Calculated results with some random noise added

approximate HSE06 gives N in place of one C atom paired with a Si_C substitution in diamond a binding energy (positive if they attract) (between neutral defects) of 1.28 eV.
approximate HSE06 gives a complex of an Al_Hf substitution and substitutional Y on the Hf sublattice in HfZrO4 [Pc] (an ordered alloy) a binding energy (Fermi level at the conduction band's bottom) of -0.03 eV.
approximate HSE06 predicts that a single Al atom replacing Si next to Hf occupying one Si site in alpha-quartz SiO2 [P3221] has an energy lowering upon pairing, Al_Si(0) + Hf_Si(0) → Al_Si–Hf_Si(0) of -0.03 eV.
approximate HSE06 predicts that Al on Zr's site next to N on O's site in monoclinic ZrO2 [P21/c] has a transition level above valence band (+3/+2) of 1.19 eV.
approximate HSE06 gives Mg on Al's site next to interstitial H in wurtzite AlN [P63mc] a binding energy of the complex formed via Mg_Al(0) + H_i(+1) → Mg_Al–H_i(+1) of 0.41 eV.
approximate HSE06 predicts that a vacancy of O next to a vacancy of Si in hafnon (HfSiO4) (remark: the host may rearrange around v_O–v_Si(+1); v_O–v_Si can rearrange into a lower defect; v_Si can rearrange into a lower defect) has a binding energy (attraction positive) for v_O(+2) + v_Si(-1) → v_O–v_Si(+1) of 4.57 eV.
approximate r2SCAN predicts that substitutional Zr on the Al sublattice diffusing with a Al vacancy with charge -2 in Al2O3 (corundum) has a hopping barrier for long-range diffusion (in all three dimensions) of 2.81 eV.
approximate HSE06 gives a vacant Te site and the H interstitial on neighbouring sites in sphalerite-type CdTe a transition level for +1/-1 relative to the VBM of 1.78 eV.
approximate r2SCAN gives interstitially diffusing Fe carrying total charge +3 in monoclinic HfO2 (unpaired electrons: 3) (remark: If the spin changes on the way, to 5 unpaired electrons, the barrier in r2SCAN could be as low as 3.09 eV; If the spin changes on the way, to 5 unpaired electrons, the barrier in HSE06 could be as low as 2.86 eV) a migration enthalpy (in all three dimensions) of 3.44 eV.
approximate HSE06 predicts that one H atom in an interstitial position with a vacant S site as its nearest neighbour in zinc-blende ZnS [F-43m] has a location of ε(+3/+1) above the valence band edge of 0.38 eV.
approximate HSE06 predicts that Hf on In's site next to a vacancy of Ga in InGaZnO4 [P2/m] (an ordered alloy) (remark: Hf_In–v_Ga(+3) can rearrange into a lower defect; the host may rearrange around Hf_In–v_Ga(+3); Hf_In–v_Ga(+2) can rearrange into a lower defect; the host may rearrange around Hf_In–v_Ga(+2); Hf_In–v_Ga can rearrange into a lower defect) has a thermodynamic charge transition level (+3/+2) from the valence band of 0.21 eV.
approximate HSE06 predicts that H on interstitial sites with charge -1 in Si2N2O (orthorhombic) has an activation energy for migration (along [0 1 0]) of 0.79 eV.
approximate HSE06 gives the Fe_Ga-Li_Ga pair in wurtzite GaN [P63mc] a binding energy (positive if they attract) (between neutral defects) of 0.02 eV.
approximate HSE06 predicts that Al on La's site next to Al on La's site in hexagonal La2O3 [P-3m1] has a binding energy (positive if they attract) (Al_La(0) + Al_La(0) → Al_La–Al_La(0)) of 0.07 eV.
approximate HSE06 gives interstitial C next to interstitial O in 4H-SiC a transition level above valence band (-1/-2) of 2.75 eV.
approximate HSE06 gives a Ge_In substitution next to Mo at an In site in bixbyite In2O3 a binding energy in the neutral charge state of -0.54 eV.
approximate HSE06 gives Li on Ga's site next to S on O's site in β-Ga2O3 a stabilization energy of the pair in Li_Ga(-2) + S_O(0) → Li_Ga–S_O(-2) of 0.62 eV.
approximate HSE06 predicts that antimony on the germanium site next to silicon in place of one germanium atom in rutile GeO2 has a binding energy (positive if they attract) (Fermi level at the conduction band's bottom) of 0.09 eV.
approximate HSE06 gives a complex of a Te_As substitution and Zn replacing a Ga atom in zinc-blende GaAs [F-43m] a reaction energy gain for Te_As(+1) + Zn_Ga(-1) → Te_As–Zn_Ga(0) of 0.48 eV.
approximate HSE06 predicts that the 0 state of substitutional S on the Se sublattice diffusing with a Se vacancy in bulk 2H-WSe2 has a migration energy (within the (0 0 1) plane) of 3.32 eV.
approximate HSE06 predicts that Y(Ti) diffusing via V(Ti) in charge state -5 in TiO2 (rutile) (remark: The guest and the vacancy have formal charges of one sign, so they may repel, and be kept together only by the definition) has a long-range migration barrier (along [0 0 1]) of 2.49 eV.
approximate HSE06 predicts that the nearest-neighbour pair of one Si atom in place of a host N atom and Ti on the Si sublattice in β-Si3N4 (remark: some electrons of Si_N–Ti_Si(-3) may be the host's own) has a -2/-3 thermodynamic level below the CBM of 0.63 eV.
approximate HSE06 predicts that the Ga_Ge-V_Ge complex in germanium has a binding energy evaluated at the valence band's top of 0.42 eV.
approximate HSE06 predicts that the Ge_Y-V_O complex in bixbyite Y2O3 has a CBM-referenced depth of ε(-1/-2) of 0.36 eV.
approximate HSE06 gives a nearest-neighbor pair of a fluorine vacancy and the fluorine vacancy in CaF2 [Fm-3m] an energy released by the reaction v_F(-1) + v_F(0) → v_F–v_F(-1) of 0.21 eV.
approximate r2SCAN predicts that the Ru interstitial in charge state 0 in Si (diamond-cubic, unpaired electrons: 2) (remark: By the program's test, r2SCAN's top is a crossing of two electronic states, and not a smooth saddle) has a migration barrier (in all three dimensions) of 1.39 eV.
approximate HSE06 predicts that interstitial Cl in the +1 charge state in rutile SnO2 has a migration barrier (along [0 0 1]) of 0.8 eV.
approximate HSE06 gives N at a site normally held by O adjacent to Mg occupying one Sc site in bixbyite Sc2O3 a binding energy of the complex formed via Mg_Sc(-1) + N_O(+1) → Mg_Sc–N_O(0) of 0.43 eV.